Estimates from a network trained on simulations for real and hypothetical materials (not simulated directly).

ML-r2SCAN with HSE06 band edges predicts that Al<sub>i</sub> in AlCuS<sub>2</sub> (I-42d) (in the growth that favours it most) (remark: further charges may be stable) has a formation energy with the Fermi level at midgap of 4.66 eV.

ML-HSE06 hybrid DFT predicts that Pt<sub>3</sub>Zr<sub>2</sub>Pb<sub>5</sub>O<sub>15</sub> (C2) has a predicted energy band gap of 2.38 eV.

ML-r2SCAN meta-GGA gives Cr<sub>2</sub>Lu<sub>3</sub>Si<sub>3</sub> (Cmcm) a heat of formation of -0.61 eV/atom.

ML-r2SCAN meta-GGA predicts that MgAlAsSe (Pmn21) has a total (electronic + ionic) dielectric constant of 8.5.

ML-r2SCAN meta-GGA gives crystalline Mo<sub>3</sub>Ir/amorphous HfO<sub>2</sub> (remark: a learned potential made the glass; this method failed a lab check) a metal gate effective work function of 4.14 eV.

ML-r2SCAN+rVV10 predicts that S<sub>0.65</sub>Ge<sub>0.23</sub>Te<sub>0.12</sub> glass (remark: a learned potential made the glass) has an elastic modulus (E) of 13.6 GPa.

an ML model of the study of a defect (r2SCAN+rVV10, against HSE06's band edges, with one trapped carrier's self-interaction removed) gives Cl<sub>Te</sub> in ZnCdTe<sub>2</sub> (I-42d) (remark: further charges may be stable) a formation energy of the defect with the Fermi level at mid-gap, under growth conditions that favour it of 0.80 eV.

ML-r2SCAN+U predicts that K2NaIr(NO2)6 (Fm-3) has an electron effective mass of 6.1 m₀.

ML-r2SCAN meta-GGA predicts that CuPd<sub>6</sub>Mn<sub>2</sub> (Fmmm) has an ω<sub>p</sub> of 4.57 eV.

ML-r2SCAN meta-GGA predicts that V<sub>Si</sub><sup>0</sup> in SrSiO<sub>3</sub> (C2/c) (Si-rich) has a formation energy E<sub>f</sub> of 12.20 eV.

ML-r2SCAN+rVV10 with HSE06 band edges predicts that monolayer ZrS2 on Cd(0001) (remark: this method failed a lab check) has an n-type barrier height of 0.27 eV.

ML-r2SCAN meta-GGA gives the AlGaN<sub>2</sub>(000-1)/HfRh<sub>3</sub> interface an areal energy density of the interface of 1.57 J/m^2.

ML-r2SCAN meta-GGA gives InCu<sub>2</sub>Sr<sub>2</sub> (R-3m) an ω<sub>p</sub> of 4.25 eV.

ML-r2SCAN meta-GGA gives the (110) SnMnIr<sub>2</sub> surface (I4/mmm) a workfunction of 4.44 eV.

ML-r2SCAN meta-GGA gives Al<sub>4</sub>Ni<sub>2</sub>HfSc (Amm2) an elastic shear modulus of 86 GPa.

ML-r2SCAN meta-GGA predicts that amorphous Hf66Al27Si7 oxide (remark: a learned potential made the glass) has a DC dielectric constant of 15.2.

ML-r2SCAN+rVV10 with HSE06 band edges predicts that orthorhombic Ca<sub>2</sub>Ge(100) deposited on rhombohedral YOF(0001), lattice match 3 has a VBO (Ca<sub>2</sub>Ge − YOF) of 5.73 eV.

ML-r2SCAN meta-GGA predicts that amorphous Ti40Zr60 (remark: a learned potential made the glass) has a mass density of 5.85 g/cc.

ML-r2SCAN meta-GGA predicts that a neutral As vacancy in MnNi14As (P4/mmm) (As-rich) has a formation energy E<sub>f</sub> of 2.08 eV.

ML-r2SCAN meta-GGA predicts that Sn3Ge20 (Pm-3n) has an electronic part of the relative permittivity at the r²SCAN level of 18.4.

ML-r2SCAN+D3 gives Hg<sub>2</sub>CdMgS<sub>4</sub> (P2<sub>1</sub>) (temperature: 300) an average lattice thermal conductivity κ<sub>L</sub> at room temperature without isotope scattering (Boltzmann transport equation, r2SCAN) of 0.76 W/(m K).

ML-r2SCAN+rVV10 gives Hf<sub>3</sub>Mg<sub>2</sub>Se<sub>8</sub> (P2<sub>1</sub>3) a predicted energy band gap of 1.48 eV.

ML-HSE06 with spin–orbit coupling gives In<sub>0.625</sub>Ga<sub>0.375</sub>Sb/ZnTe, coherently strained to (001)-oriented CdSe<sub>0.875</sub>Te<sub>0.125</sub> (remark: this method failed a lab check) a VBO (In<sub>0.625</sub>Ga<sub>0.375</sub>Sb − ZnTe) of 0.89 eV.

ML-r2SCAN meta-GGA predicts that the (110) MnK<sub>3</sub>H<sub>5</sub> surface (I4/mcm) (from the bulk band edges) has a VBM depth below vacuum of 4.00 eV.